Machine-learning estimates, not calculations

ML-HSE06 hybrid DFT gives the W_Hf-O_i complex in HfO2 (hafnium oxide) in Pca2_1 (remark: shallow levels aren't counted) a (3-/5-) charge transition level below the CBM of 0.78 eV. ML-estimated HSE06 hybrid DFT gives the As_C-Ga_C complex in 4H-silicon carbide a binding energy of the complex (> 0 is attractive) for As_C^{1+} + Ga_C^{1-} -> (As_C-Ga_C)^{0} of 0.28 eV. ML-HSE06 hybrid DFT predicts that the As_N-La_B complex in hexagonal boron nitride has a binding energy of the complex (> 0 is attractive) for As_N^{0} + La_B^{0} -> (As_N-La_B)^{0} of 0.54 eV. ML-estimated HSE06 hybrid DFT predicts that the As_O-K_i complex in corundum (alumina) (remark: shallow levels aren't counted) has a (3+/2+) charge transition level above the VBM of 1.4 eV.